{"compound": "Ta₂MoCo (110) surface", "space_group": "Fm3̄m, cubic", "method": "ML-r2SCAN", "surface formation energy [J m-2]": 2.71}
{"compound": "Nb₃W–amorphous ZrO₂ interface", "method": "ML-r2SCAN", "remark": "a learned potential made the glass; this method failed a lab check", "effective work function of the metal on the dielectric [eV]": 3.92}